Estimated by a model fitted to DFT

Ti2GaC(10-10) covered by Be(0001) was studied in surrogate r2SCAN+rVV10, where its work of interfacial separation equals 2.08 J/m^2.

CuInS2(110) covered by ScPt(110) was studied in surrogate r2SCAN+rVV10 (remark: this method failed a lab check: work of separation), where its work of interfacial separation equals 1.75 J/m^2.

Within surrogate r2SCAN+rVV10, hexagonal NbN(10-11) covered by ScPt3(110) is found to have a work of interfacial separation of 4.47 J/m^2.

Within surrogate r2SCAN+rVV10, BaHBr(001) covered by V3Si(110) (remark: this method failed a lab check: work of separation) is found to have a work of interfacial separation of 0.64 J/m^2.

monoclinic BiVO4(010) covered by LaZn(110) was studied in surrogate r2SCAN+rVV10 (remark: this method failed a lab check: work of separation), where its work of interfacial separation equals 2.14 J/m^2.

Within surrogate r2SCAN+rVV10, a film of Be(0001) on La2SiO5(−101) (remark: this method failed a lab check: a work of adhesion's change between two substrates) is found to have a work of separation (WoS) of 0.99 J/m^2.

GdVO4(110) covered by AlGaN2(010) [wurtzite (10-10)] was studied in surrogate r2SCAN+rVV10, where its work of interfacial separation equals 1.01 J/m^2.

P63/mmc TiSe(10-10) on Pm-3m LaPd3(100) was studied in surrogate r2SCAN+rVV10, where its work of interfacial separation equals 2.1 J/m^2.

Within surrogate r2SCAN+rVV10, BaPdS2(010) covered by Co2AlSi2(0001) (remark: this method failed a lab check: work of separation) is found to have a work of interfacial separation of 0.86 J/m^2.

Within surrogate r2SCAN+rVV10, Ga2Te5(121) covered by HfB2(10-11) (remark: this method failed a lab check: work of separation) is found to have a work of interfacial separation of 1.72 J/m^2.

Within surrogate r2SCAN+rVV10, NbIr(100) covered by Y3Ge4(001) is found to have a work of interfacial separation of 3.79 J/m^2.

ScAlN2(010) [wurtzite (10-10)] covered by TiGe2(111) was studied in surrogate r2SCAN+rVV10 (remark: this method failed a lab check: work of separation), where its work of interfacial separation equals 1.88 J/m^2.

Within surrogate r2SCAN+rVV10, NbRu(101) covered by Fe3Al2Si4(001) is found to have a work of interfacial separation of 4.15 J/m^2.

P6/mmm TaB2(10-12) on Pbcn FeAl3Si2(001) was studied in surrogate r2SCAN+rVV10, where its work of interfacial separation equals 3.53 J/m^2.

Within surrogate r2SCAN+rVV10, Fm-3m CoSi2(111) on I4/mmm Tb2O2Te(101) (remark: this method failed a lab check: work of separation) is found to have a work of interfacial separation of 1.34 J/m^2.

P-3m1 Er2O2Se(0001) on P-3m1 Pr2O3(0001) was studied in surrogate r2SCAN+rVV10, where its work of interfacial separation equals 2.7 J/m^2.

Fm-3m PbSe(100) on Fm-3m KI(100) was studied in surrogate r2SCAN+rVV10, where its work of interfacial separation equals 0.24 J/m^2.

Within surrogate r2SCAN+rVV10, Sn(100) on Al-ended Ta2AlC(0001) (211 MAX structure) (remark: this method has passed no lab check, and failed one on pairs that react) is found to have a work of separation (WoS) of 1.82 J/m^2.

Within surrogate r2SCAN+rVV10, MgF2(100) covered by BeS(110) is found to have a work of interfacial separation of 0.44 J/m^2.

Within surrogate r2SCAN+rVV10, Fe2B(101) covered by Nb3Si(100) is found to have a work of interfacial separation of 4.24 J/m^2.

AlSb(100) covered by ThS2(100) was studied in surrogate r2SCAN+rVV10, where its work of interfacial separation equals 0.94 J/m^2.

Within surrogate r2SCAN+rVV10, Fm-3m Ca(100) on Fm-3m Ir(100) is found to have a work of interfacial separation of 3.59 J/m^2.

CuInSe2(110) covered by ZrAl3(001) was studied in surrogate r2SCAN+rVV10 (remark: this method failed a lab check: work of separation), where its work of interfacial separation equals 1.26 J/m^2.

Within surrogate r2SCAN+rVV10, Pm-3m FeRh(100) on Fm-3m SnF3(100) (remark: this method failed a lab check: work of separation) is found to have a work of interfacial separation of 1.96 J/m^2.